compound	symmetry	functional	estimated band gap [eV]
C9H8Al2S	P4_3	ML-hybrid DFT (HSE06)	4.18
Fe2GaCrO6	Cm	ML-hybrid DFT (HSE06)	3.22
RbLiO2	P21/c	ML-hybrid DFT (HSE06)	4.57
Rb2InTiI6	C2/m	ML-hybrid DFT (HSE06)	1.56
Al3 C4 La1 Si1	C2/m	ML-hybrid DFT (HSE06)	0.89
F1 K1 Mo1 O3	P2_1/m	ML-hybrid DFT (HSE06)	4.71
Al1 Ir4 Zn2 Zr1	P4/mmm	ML-hybrid DFT (HSE06)	0.00
Zr2Sc8C2N3	I41/amd	ML-hybrid DFT (HSE06)	0.00
As1 Ca1 Mg1 P1 Sr1	Cmc2_1	ML-hybrid DFT (HSE06)	1.75
Mg3CuTe4	P-43m	ML-DD-RSH-CAM with spin-orbit coupling	1.07
Li4 S3 Zn1	P-4m2	ML-HSEsol	3.93
C2H14Mn2N2O10As2	P1	ML-hybrid DFT (HSE06)	4.35